However they are worded, all statements below give machine-learned estimates of the named method's results, not calculations or measurements. Some random noise has been added.

The short answer is that the ML-estimated DFT (r2SCAN) bulk-to-interface transfer energy (dopant energy at the best interface site minus that in the semiconductor) for the Sn-on-Ge substitution where a-TiO2 meets Ge(100) (remark: an idealized interface; a learned potential made the glass) is about -0.25 eV.
With exchange and correlation described by ML-estimated DFT (r2SCAN), the segregation energy per dopant atom for an interface between Y3Si5 and Ge(100) containing substitutional Ga (remark: an idealized interface) is -0.8 eV.
The table lists the ML-estimated DFT (r2SCAN) segregation energy (best interface site versus semiconductor bulk, negative values favour pile-up) for an interface between ScIn3 and SiGe(100) containing Al at an interstitial site (remark: an idealized interface) as -2.6 eV.
The short answer is that the ML-estimated DFT (r2SCAN) dopant segregation energy for the Cu interstitial sitting between the ReSi (relaxed from COD 4124670) film and the SiGe(100) surface (remark: an idealized interface) is -1.59 eV.
The ML-estimated DFT (r2SCAN) interface segregation energy for one N atom in place of a host Ge atom in the interfacial region of V3Ge/Ge(110) (remark: an idealized interface) is -3.3 eV.
Result for S at a site normally held by Ge at an interface site in the Tl/Ge(110) stack (remark: an idealized interface), ML-estimated DFT (r2SCAN) level, best-site segregation energy: -2.34 eV.
ML-estimated DFT (r2SCAN) puts the segregation energy (best interface site versus semiconductor bulk, negative values favour pile-up) for an interstitial Mn atom placed at the HfIr3-on-Si(100) interface (remark: an idealized interface) at -3.6 eV.
For the interface segregation energy for one Ag atom in an interstitial position at the interface of TaPd3 (relaxed from COD 1523443) on Ge(100) (remark: an idealized interface), the ML-estimated DFT (r2SCAN) value is -1.7 eV.
The ML-estimated DFT (r2SCAN) dopant segregation energy (positive if the dopant prefers the semiconductor interior to every interface site) for Ni at an interstitial site at the Ru (hcp)/Si(110) interface (remark: an idealized interface) is -1.1 eV.
